Output of a DFT surrogate for real and hypothetical materials (not first-principles results):

VGe2/Ge(110) Schottky junction | ML-r2SCAN | interfacial energy γ: 1.09 J m⁻²
HfSn/Ga2AsSb(001) Schottky junction | ML-r2SCAN | interfacial energy γ: 0.27 J m⁻²
Pt2Ga3/InAlAs2(001) Schottky junction | ML-r2SCAN | interfacial energy γ: 0.77 J m⁻²
VB2/β-Ga2O3(010) Schottky junction | ML-r2SCAN | interfacial energy γ: 2.16 J m⁻²
Ag3Sn on N-terminated diamond(110) | ML-r2SCAN | interfacial energy γ: 5.07 J m⁻²
YIr/4H-SiC(0001) Schottky junction | ML-r2SCAN | interfacial energy γ: 1.29 J m⁻²
ScIn3/CdS(000-1) Schottky junction | ML-r2SCAN | interfacial energy γ: -0.67 J m⁻²
PtSi/6H-SiC(0001) Schottky junction | ML-r2SCAN | interfacial energy γ: 1.32 J m⁻²